Estimates, from a fitted model

Columns: ML-estimated direct band-gap energy [eV]; ML-estimated Debye temperature Θ_D [kelvin]; ML-estimated compression modulus [GPa]; ML-estimated heat of formation [eV/atom]; ML-estimated thermal conductivity k [W m⁻¹ K⁻¹]
Sn₀.₉₆In₀.₀₄Se = 0.94 194 33.9 -0.43 1.2
Cs2NaBiBr5.77I0.23 = 3.35 133 15.7 -1.48 0.28
CsMg₀.₄Cd₀.₆Cl₃ = 5.29 220 33.1 -2.03 1.0
ordered RbInSe₀.₅S₁.₅ = 3.27 182 24.3 -1.13 1.2
Ag₂BiCl₅ = 3.53 136 26.0 -0.83 0.27
cubic Zn₃Se₂Cl₂ [#199] = 3.61 210 33.6 -1.08 1.1
SrEr2Te4 [Pnma] = 1.43 184 43.1 -1.67 1.1
Zr0.97Ta0.03NCl = 3.11 305 44.8 -2.08 7.3